Task: estimate the ML-HSE06 + SOC result for the junction between AlAsP (43.75% P) and Hg0.0625Cd0.3125Mg0.625S, (001) orientation, at the in-plane lattice constant of GaAs (remark: this method failed a lab check).
Answer: VBO (AlAs0.5625P0.4375 relative to Hg0.0625Cd0.3125Mg0.625S) 1.4 eV

Task: estimate the ML-HSE06 + SOC result for In0.6875Al0.3125As0.6875Sb0.3125/InAs0.875Sb0.125 on Al0.125Ga0.875Sb(110) (remark: this method failed a lab check).
Answer: VBO (In0.6875Al0.3125As0.6875Sb0.3125 relative to InAs0.875Sb0.125) 0.0 eV

Task: estimate the ML-HSE06 + SOC result for the junction between InGaP (43.75% In) and AlAsP (75% P), (001) orientation, at the in-plane lattice constant of GaAs (remark: this method failed a lab check).
Answer: VBO (In0.4375Ga0.5625P relative to AlAs0.25P0.75) 0.3 eV

Q: What does ML-HSE06 + SOC give for the junction between InAsSb (6.25% Sb) and GaPSb (87.5% Sb), (110) orientation, at the in-plane lattice constant of Ge (remark: this method failed a lab check)?
A: The VBO (InAs0.9375Sb0.0625 relative to GaP0.125Sb0.875) is -0.4 eV.

Task: estimate the ML-HSE06 + SOC result for the junction between InAsSb (18.75% Sb) and CdMgSe (37.5% Cd), (001) orientation, at the in-plane lattice constant of InP (remark: this method failed a lab check).
Answer: VBO (InAs0.8125Sb0.1875 relative to Cd0.375Mg0.625Se) 1.7 eV

Task: estimate the ML-HSE06 + SOC result for In0.6875Al0.3125As0.6875P0.3125/In0.875Ga0.125P on AlP0.4375Sb0.5625(001) (remark: this method failed a lab check).
Answer: VBO (In0.6875Al0.3125As0.6875P0.3125 relative to In0.875Ga0.125P) 0.2 eV

Task: estimate the ML-HSE06 + SOC result for the junction between InAlAs (31.25% In) and CdSSe (56.25% Se), (001) orientation, at the in-plane lattice constant of InP (remark: this method failed a lab check).
Answer: VBO (In0.3125Al0.6875As relative to CdS0.4375Se0.5625) 0.7 eV

Task: estimate the ML-HSE06 + SOC result for the junction between GaSb and InAlP (81.25% In), (001) orientation, at the in-plane lattice constant of In0.5Al0.5As (remark: this method failed a lab check).
Answer: VBO (GaSb relative to In0.8125Al0.1875P) 1.3 eV

Q: What does ML-HSE06 + SOC give for the junction between AlGaAs (6.25% Al) and AlAsP (75% P), (001) orientation, at the in-plane lattice constant of GaAs (remark: this method failed a lab check)?
A: The VBO (Al0.0625Ga0.9375As relative to AlAs0.25P0.75) is 0.8 eV.

Q: What does ML-HSE06 + SOC give for the junction between SiGe (78.125% Ge) and In0.6875Ga0.3125As0.4375P0.5625, (110) orientation, at the in-plane lattice constant of GaAs (remark: this method failed a lab check)?
A: The VBO (Si0.21875Ge0.78125 relative to In0.6875Ga0.3125As0.4375P0.5625) is 0.4 eV.

Task: estimate the ML-HSE06 + SOC result for the junction between AlGaAs (18.75% Al) and Ge, (001) orientation, at the in-plane lattice constant of Si0.75Ge0.25 (remark: this method failed a lab check).
Answer: VBO (Al0.1875Ga0.8125As relative to Ge) -0.7 eV

Q: What does ML-HSE06 + SOC give for the junction between GaAsSb (93.75% Sb) and InAsSb (6.25% Sb), (110) orientation, at the in-plane lattice constant of InAs (remark: this method failed a lab check)?
A: The VBO (GaAs0.0625Sb0.9375 relative to InAs0.9375Sb0.0625) is 0.5 eV.

Task: estimate the ML-HSE06 + SOC result for the junction between GaAsP (56.25% P) and AlAsP (25% P), (001) orientation, at the in-plane lattice constant of GaAs (remark: this method failed a lab check).
Answer: VBO (GaAs0.4375P0.5625 relative to AlAs0.75P0.25) 0.5 eV

Task: estimate the ML-HSE06 + SOC result for the junction between ZnMgS (62.5% Zn) and Al0.3125Ga0.6875As0.5625Sb0.4375, (001) orientation, at the in-plane lattice constant of GaAs0.8125P0.1875 (remark: this method failed a lab check).
Answer: VBO (Zn0.625Mg0.375S relative to Al0.3125Ga0.6875As0.5625Sb0.4375) -2.3 eV

Q: What does ML-HSE06 + SOC give for the junction between In0.25Ga0.75As0.25Sb0.75 and AlGaSb (37.5% Al), (001) orientation, at the in-plane lattice constant of GaSb (remark: this method failed a lab check)?
A: The VBO (In0.25Ga0.75As0.25Sb0.75 relative to Al0.375Ga0.625Sb) is 0.1 eV.

Q: What does ML-HSE06 + SOC give for the junction between InGaP (81.25% In) and Cd0.5625Mg0.4375S0.75Se0.25, (001) orientation, at the in-plane lattice constant of GaAs (remark: this method failed a lab check)?
A: The VBO (In0.8125Ga0.1875P relative to Cd0.5625Mg0.4375S0.75Se0.25) is 1.2 eV.

Q: What does ML-HSE06 + SOC give for the junction between InGaP (81.25% In) and InAlAs (87.5% In), (110) orientation, at the in-plane lattice constant of GaSb (remark: this method failed a lab check)?
A: The VBO (In0.8125Ga0.1875P relative to In0.875Al0.125As) is -0.2 eV.

Task: estimate the ML-HSE06 + SOC result for the junction between SiGe (25% Ge) and SiGe (53.125% Ge), (110) orientation, at the in-plane lattice constant of Si0.25Ge0.75 (remark: this method failed a lab check).
Answer: VBO (Si0.75Ge0.25 relative to Si0.46875Ge0.53125) -0.1 eV

Q: What does ML-HSE06 + SOC give for AlAs0.625P0.1875Sb0.1875/In0.0625Ga0.9375P0.6875Sb0.3125 on Si0.625Ge0.375(001) (remark: this method failed a lab check)?
A: The VBO (AlAs0.625P0.1875Sb0.1875 relative to In0.0625Ga0.9375P0.6875Sb0.3125) is -0.5 eV.

Task: estimate the ML-HSE06 + SOC result for the junction between InGaAs (75% In) and GaAsSb (18.75% Sb), (001) orientation, at the in-plane lattice constant of InP (remark: this method failed a lab check).
Answer: VBO (In0.75Ga0.25As relative to GaAs0.8125Sb0.1875) -0.2 eV

Task: estimate the ML-HSE06 + SOC result for the junction between Zn0.5Cd0.5S0.1875Se0.5625Te0.25 and AlAsSb (25% Sb), (001) orientation, at the in-plane lattice constant of In0.4375Al0.5625P (remark: this method failed a lab check).
Answer: VBO (Zn0.5Cd0.5S0.1875Se0.5625Te0.25 relative to AlAs0.75Sb0.25) -0.4 eV

Task: estimate the ML-HSE06 + SOC result for Hg0.0625Mg0.9375S/Al0.75Ga0.25As on GaAs(001) (remark: this method failed a lab check).
Answer: VBO (Hg0.0625Mg0.9375S relative to Al0.75Ga0.25As) -2.0 eV

Task: estimate the ML-HSE06 + SOC result for the junction between GaAs and SiGe (84.375% Ge), (001) orientation, at the in-plane lattice constant of Ge (remark: this method failed a lab check).
Answer: VBO (GaAs relative to Si0.15625Ge0.84375) -0.4 eV

Q: What does ML-HSE06 + SOC give for the junction between ZnCdSe (12.5% Zn) and AlGaSb (37.5% Al), (110) orientation, at the in-plane lattice constant of GaSb (remark: this method failed a lab check)?
A: The VBO (Zn0.125Cd0.875Se relative to Al0.375Ga0.625Sb) is -1.4 eV.

Q: What does ML-HSE06 + SOC give for the junction between CdSeTe (81.25% Te) and Hg0.375Cd0.625Se0.5625Te0.4375, (110) orientation, at the in-plane lattice constant of CdTe (remark: this method failed a lab check)?
A: The VBO (CdSe0.1875Te0.8125 relative to Hg0.375Cd0.625Se0.5625Te0.4375) is -0.1 eV.

Q: What does ML-HSE06 + SOC give for the junction between GaAs and AlPSb (12.5% Sb), (001) orientation, at the in-plane lattice constant of GaAs (remark: this method failed a lab check)?
A: The VBO (GaAs relative to AlP0.875Sb0.125) is 0.5 eV.

Task: estimate the ML-HSE06 + SOC result for Zn0.1875Cd0.8125Se/In0.5625Ga0.4375As on InAs(001) (remark: this method failed a lab check).
Answer: VBO (Zn0.1875Cd0.8125Se relative to In0.5625Ga0.4375As) -0.9 eV

Q: What does ML-HSE06 + SOC give for the junction between In0.125Ga0.875As0.125P0.875 and In0.3125Al0.125Ga0.5625As, (001) orientation, at the in-plane lattice constant of GaSb (remark: this method failed a lab check)?
A: The VBO (In0.125Ga0.875As0.125P0.875 relative to In0.3125Al0.125Ga0.5625As) is 0.0 eV.

Task: estimate the ML-HSE06 + SOC result for the junction between Zn0.125Cd0.875S0.875Te0.125 and Hg0.125Zn0.375Mg0.5Se, (001) orientation, at the in-plane lattice constant of Zn0.375Cd0.625Se (remark: this method failed a lab check).
Answer: VBO (Zn0.125Cd0.875S0.875Te0.125 relative to Hg0.125Zn0.375Mg0.5Se) 0.1 eV

Task: estimate the ML-HSE06 + SOC result for the junction between GaP and InAlSb (62.5% In), (001) orientation, at the in-plane lattice constant of GaAs (remark: this method failed a lab check).
Answer: VBO (GaP relative to In0.625Al0.375Sb) -1.4 eV

Task: estimate the ML-HSE06 + SOC result for the junction between AlP and AlAs0.125P0.4375Sb0.4375, (001) orientation, at the in-plane lattice constant of In0.25Ga0.75P (remark: this method failed a lab check).
Answer: VBO (AlP relative to AlAs0.125P0.4375Sb0.4375) -1.2 eV

Task: estimate the ML-HSE06 + SOC result for the junction between AlSb and InAsSb (12.5% Sb), (110) orientation, at the in-plane lattice constant of GaSb (remark: this method failed a lab check).
Answer: VBO (AlSb relative to InAs0.875Sb0.125) 0.1 eV